Formula	Functional	Density (d) [g/cm^3]
amorphous Si0.55Mg0.26Al0.19O1.64	an ML model of a learned potential	2.49
amorphous Si0.69Al0.21La0.1O1.85	an ML model of a learned potential	2.72
amorphous Al60Ta27Si9Ti4 oxide	an ML model of a learned potential	4.42
amorphous Te0.64Si0.18As0.18	an ML model of a learned potential	4.81
amorphous Ge0.94Al0.06O1.97	an ML model of a learned potential	3.10
amorphous silicon tantalum oxynitride (Ta/(Si+Ta) = 0.47, N/(N+O) = 0.31)	an ML model of a learned potential	5.05
amorphous Mg0.55Al0.32Si0.13O1.29	an ML model of a learned potential	2.84
amorphous S0.64As0.27Te0.06Si0.03	an ML model of a learned potential	2.91
amorphous Si67Ta33 oxynitride with 18% N	an ML model of a learned potential	4.07
amorphous Sc0.56Al0.3Si0.14O1.57	an ML model of a learned potential	3.38
amorphous Al61Se39 oxide	an ML model of a learned potential	3.28
amorphous Se0.47Ge0.31Sb0.22	an ML model of a learned potential	4.96